# Neural-network predictions for real and hypothetical materials

[ML-r²SCAN+rVV10] monoclinic KMoN2 (C2/c): estimated band gap = 0.00 eV
[ML-r²SCAN+U] orthorhombic YMn2Cu2As2O12 (P2_12_12): estimated band gap = 0.90 eV
[ML-r2SCAN] GaMoO4F (P4/nmm): estimated band gap = 3.38 eV
[ML-r²SCAN+rVV10] Zr4Bi3Te (P4mm): estimated band gap = 0.00 eV
[ML-r²SCAN+U] rhombohedral In3AsO6 (R-3): estimated band gap = 1.02 eV
[ML-r2SCAN] TiRuPdAl (P4mm): estimated band gap = 0.00 eV
[ML-LDA] orthorhombic CoRhAg2 (Pmn2_1): estimated band gap = 0.00 eV
[ML-r²SCAN+rVV10] monoclinic CsScSe2 (C2/c): estimated band gap = 2.65 eV
[ML-r2SCAN] orthorhombic Sm2Rh3Ga9 (Cmcm) (remark: 4f levels left out): estimated band gap = 0.00 eV
[ML-r²SCAN+rVV10] orthorhombic C3H7SbO7Zn (P2_12_12_1): estimated band gap = 4.80 eV
[ML-r²SCAN+rVV10] orthorhombic Sr2Sb2Bi (Cmmm): estimated band gap = 0.00 eV
[ML-r2SCAN] rhombohedral Y6Mg20In3 (R-3m): estimated band gap = 0.00 eV
[ML-r2SCAN] orthorhombic Ba2CaAlGe2 (Ibam): estimated band gap = 0.00 eV
[ML-r2SCAN] orthorhombic Sr2Th4H13 (Pmmm): estimated band gap = 0.00 eV
[ML-r2SCAN] orthorhombic La3Mn2Sn7 (Cmmm): estimated band gap = 0.00 eV
[ML-r2SCAN] monoclinic Ba5Mg6ZnIn6Ag7 (C2/m): estimated band gap = 0.00 eV
[ML-r2SCAN] tetragonal La4Sc7NbSi4C3N3 (P4/mmm): estimated band gap = 0.00 eV
[ML-r2SCAN] cubic Ra2LaH6 (Fm-3m): estimated band gap = 0.00 eV
[ML-r2SCAN] orthorhombic CdScInS4 (Imma): estimated band gap = 1.48 eV
[ML-r2SCAN] cubic Mg2Pd3Au2 (P-43m): estimated band gap = 0.00 eV
[ML-r2SCAN] monoclinic Zr4ZnRu3Te (P2_1/m): estimated band gap = 0.00 eV
[ML-r2SCAN] monoclinic Mo5N8 (P2/m): estimated band gap = 0.00 eV
[ML-r²SCAN+U] rhombohedral MnTi(BO3)2 (R-3): estimated band gap = 2.26 eV
[ML-r2SCAN] Ti4SnGa7Al4 (Pmmm): estimated band gap = 0.00 eV
[ML-r²SCAN+U] monoclinic NiV2O6 (P2/m): estimated band gap = 2.11 eV
[ML-r2SCAN] orthorhombic Ca2RhZn2 (Immm): estimated band gap = 0.00 eV
[ML-r2SCAN] Y3Zn3Cr2Cu33 (P2/c): estimated band gap = 0.00 eV
[ML-r²SCAN+U] orthorhombic Ni2(AsO4)(OH) (Pnnm): estimated band gap = 2.93 eV
[ML-r²SCAN+U+rVV10] orthorhombic AlNb4V3O16 (Pmm2): estimated band gap = 0.82 eV
[ML-r²SCAN+rVV10] NaMnScO3 (R3m): estimated band gap = 1.98 eV
[ML-r2SCAN] orthorhombic Sr4GaN (Cmmm): estimated band gap = 0.00 eV
[ML-r2SCAN] trigonal AsGa2CrS6 (P-3m1): estimated band gap = 0.67 eV